{"formula": "amorphous B76C24 at 2.539 g/cm³", "xc": "ML-r²SCAN+rVV10", "remark": "a learned potential made the glass", "Young's modulus [GPa]": 403}